Task: estimate the ML-r2SCAN+rVV10 result for C20H24Br2N8Li6S2 in #2.
Answer: mean electron mass 5.8 electron masses

Task: estimate the ML-r2SCAN+rVV10 result for Ga(NK3)F3 in Aem2.
Answer: mean electron mass 0.47 electron masses

Q: What does ML-r2SCAN+U give for Ru2NiSr3O9 in #164?
A: The mean electron mass is 5.7 electron masses.

Task: estimate the ML-r2SCAN+U result for PtMn2O6 in #18.
Answer: mean electron mass 1.45 electron masses

Q: What does ML-r2SCAN+rVV10 give for CaKAs in #129?
A: The mean electron mass is 0.276 electron masses.

Q: What does ML-DFT (r2SCAN) give for Tc3Cu3Fe2Na8O16 in #12?
A: The mean electron mass is 9.5 electron masses.

Q: What does ML-r2SCAN+U give for Cu4Ta2O9 in I4/mmm?
A: The mean electron mass is 2.29 electron masses.

Task: estimate the ML-DFT (r2SCAN) result for Ru2RbCs3Se8 in #164.
Answer: mean electron mass 3.4 electron masses

Q: What does ML-DFT (r2SCAN) give for ZnTeO4 in #62?
A: The mean electron mass is 0.36 electron masses.

Q: What does ML-r2SCAN+rVV10 give for Cs2RbPaSe4 in P2/m?
A: The mean electron mass is 7.4 electron masses.

Task: estimate the ML-DFT (r2SCAN) result for CoMnTiGe in #216.
Answer: mean electron mass 2.28 electron masses

Q: What does ML-DFT (r2SCAN) give for Tl3Fr2F5 in #176?
A: The mean electron mass is 0.62 electron masses.

Task: estimate the ML-r2SCAN+rVV10 result for Cd3MgSe4 in #150.
Answer: mean electron mass 0.152 electron masses

Q: What does ML-r2SCAN+rVV10 give for Na3BP2 in #31?
A: The mean electron mass is 1.05 electron masses.

Q: What does ML-r2SCAN+rVV10 give for RbKAs8O12F2 in #191?
A: The mean electron mass is 1.27 electron masses.

Task: estimate the ML-r2SCAN+rVV10 result for C2H8Ga2O3 in #4.
Answer: mean electron mass 0.74 electron masses

Task: estimate the ML-DFT (r2SCAN) result for RbTiO5V in #33.
Answer: mean electron mass 3.0 electron masses

Task: estimate the ML-DFT (r2SCAN) result for Y2BaSi4O16 in #15.
Answer: mean electron mass 6.0 electron masses

Q: What does ML-r2SCAN+U give for CoTa2ScS8 in #64?
A: The mean electron mass is 1.04 electron masses.

Task: estimate the ML-r2SCAN+U result for W3Bi2Nb2BaO18 in #1.
Answer: mean electron mass 2.53 electron masses

Task: estimate the ML-r2SCAN+rVV10 result for Li3NaRb2As2 in #6.
Answer: mean electron mass 0.202 electron masses

Task: estimate the ML-DFT (r2SCAN) result for AuBa4P3 in #194.
Answer: mean electron mass 0.63 electron masses

Q: What does ML-DFT (r2SCAN) give for Li16Hf3Sn4PbO24 in C2?
A: The mean electron mass is 0.72 electron masses.

Q: What does ML-r2SCAN+rVV10 give for TlCsCl2 in #166?
A: The mean electron mass is 0.59 electron masses.